All values below are estimates from a machine-learned model of what the named method would give, not calculations or measurements. Some random noise has been added.

Property: defect-pair binding energy (all species neutral, positive for attraction); system: a pair of adjacent defects in bulk 2H-MoS2 comprising C at a site normally held by Mo and a vacant S site; ML-HSE06 value: 1.9 eV.
In ML-HSE06, the neutral complex binding energy associated with a pair of adjacent defects in germanium comprising Na at an interstitial site and the Zr_i defect is about 0.75 eV.
For TiN(001) on Hf-ended aluminium diboride-type HfB2(0001) with H at a coverage of 0.36 ML where the two meet (remark: not checked against measurements), we find the ML-r2SCAN interfacial work of separation to be 1.10 J/m2.
In the case of the CoAl(110)/baddeleyite-type ZrO2(-111) boundary decorated with 9.0 atoms/nm² of O (remark: this method failed a lab check: a work of adhesion's change between two substrates), the relaxed work of separation from ML-r2SCAN+rVV10 is about 1.2 J/m².
Density functional theory with ML-r2SCAN+rVV10 puts the relaxed interfacial work of separation for the Fe(110)/TiN(001) (rock salt structure) interface after the addition of S at a coverage of 0.70 ML (remark: this method has passed no lab check, and failed one on pairs that react) at 0.5 J/m².
In this work, the segregation energy (minimum dopant energy over interface sites minus its energy within the semiconductor) for the Y2In/Si(111) heterointerface hosting the C_i defect (remark: an idealized interface) at the ML-r2SCAN level is -4.0 eV.
According to ML-r2SCAN, the segregation energy (minimum dopant energy over interface sites minus its energy within the semiconductor) for a single Zn interstitial at the Ni5Ga3/Si(001) interface (remark: an idealized interface) equals about -1.5 eV.
Note that the ML-HSE06 association energy (energy released on pairing, with all species neutral) for a pair of adjacent defects in fluorite CeO2 comprising the Cu interstitial and Sn occupying one Ce site is about 0.98 eV.
